| Crystal | Space group | Method | Resistivity at 300 K [μΩ cm] |
|---|---|---|---|
| SrZrGeP | P4/nmm | ML-r2SCAN | 37.3 |
| WNb11B12 | Pm | ML-r2SCAN | 13.3 |
| ZnCoLa3 | C2/m | ML-r2SCAN | 175 |
| Ag6SnBi | Pmm2 | ML-r2SCAN | 16.2 |
| cobalt mononitride | Pm-3m | ML-r2SCAN | 23.1 |
| PtPd5Ti2 | Pbam | ML-r2SCAN | 24.6 |
| RuZr12Mg4Hf | I4122 | ML-PBEsol+SOC | 154 |
| W8Ga3Zn9Nb15 | Pmm2 | ML-r2SCAN | 60 |
| Rh2Ge | Pnma | ML-r2SCAN | 60 |
| AuSr4N2 | Cmcm | ML-PBEsol | 78 |
| RhMgSr2 | R3m | ML-PBEsol+SOC | 21.7 |
| PmMgGe | I4/mmm | ML-r2SCAN | 44.5 |
| Pd7MgTe2 | P321 | ML-r2SCAN | 34.8 |
| Al2Zn2LuSi2 | P-3m1 | ML-r2SCAN | 14.0 |
| ScCu2Ga | P63/mmc | ML-r2SCAN | 23.0 |
| Sc2Ti9Nb3As6C8 | R3m | ML-PBEsol+SOC | 47 |